Estimated by a model fitted to DFT

Within estimated hybrid DFT (HSE06), the Sr_Hf-Na_Hf associate in monoclinic HfO2 (space group P21/c, No. 14) is found to have a pair binding energy (> 0 is attractive) for EF at midgap of -1.05 eV.
Within surrogate hybrid DFT (HSE06), the W_Zr-Ta_Zr associate in monoclinic ZrO2 (space group P21/c, No. 14) is found to have a pair binding energy (> 0 is attractive) for neutral pair from neutral constituents of 0.14 eV.
Within ML-estimated hybrid DFT (HSE06), the N_i-Li_Ga associate in monoclinic Ga2O3 (remark: shallow levels aren't counted) is found to have a (2+/3+) CTL above the VBM of 0.78 eV.
Interstitial Zn diffusion in Al2O3 (space group R-3c, No. 167) (corundum, neutral) was studied in ML-estimated hybrid DFT (HSE06), where its migration barrier equals 1.4 eV.
Si-site vanadium adjacent to C-site Al in 4H-SiC was studied in ML-estimated hybrid DFT (HSE06), where its pair binding energy (> 0 is attractive) for (Al_C-vanadium_Si)[2−] formed from Al_C[−] + vanadium_Si[−] equals -0.35 eV.
The Sb_Si-B_Si associate in alpha-quartz SiO2 (space group P3221, No. 154) was studied in ML-estimated hybrid DFT (HSE06) (remark: shallow levels aren't counted), where its (2−/0) CTL above the VBM equals 5.64 eV.
The N_i-Zn_Si associate in Si was studied in ML-hybrid DFT (HSE06), where its pair binding energy (> 0 is attractive) for neutral pair from neutral constituents equals 1.73 eV.
Within ML-predicted hybrid DFT (HSE06), the Co_i-Fe_Zn associate in ZnO is found to have a pair binding energy (> 0 is attractive) for (Fe_Zn-Co_i)[2+] formed from Fe_Zn[+] + Co_i[+] of -0.27 eV.
Within surrogate hybrid DFT (HSE06), the Li_i-C_N associate in AlN (remark: shallow levels aren't counted) is found to have a (2+/4+) CTL below the CBM of 5.56 eV.
Within surrogate hybrid DFT (HSE06), the Nb_Ge-Mn_Ge associate in rutile GeO2 (remark: shallow levels aren't counted) is found to have a (0/+) CTL above the VBM of 1.91 eV.
The Re_Ga-Hf_Ga associate in GaSb was studied in surrogate hybrid DFT (HSE06), where its pair binding energy (> 0 is attractive) for (Hf_Ga-Re_Ga)[+] formed from Hf_Ga[+] + Re_Ga[0] equals 0.18 eV.
Within estimated hybrid DFT (HSE06), the W_Ga-As_Ga associate in GaN is found to have a pair binding energy (> 0 is attractive) for (As_Ga-W_Ga)[+] formed from As_Ga[0] + W_Ga[+] of 0.62 eV.
Within surrogate hybrid DFT (HSE06), the Ni_i-Zr_C associate in diamond (C) is found to have a pair binding energy (> 0 is attractive) for (Zr_C-Ni_i)[0] formed from Zr_C[0] + Ni_i[0] of 0.91 eV.
The Mn_i-H_i associate in Ge was studied in ML-estimated hybrid DFT (HSE06), where its pair binding energy (> 0 is attractive) for (H_i-Mn_i)[+] formed from H_i[+] + Mn_i[0] equals 1.6 eV.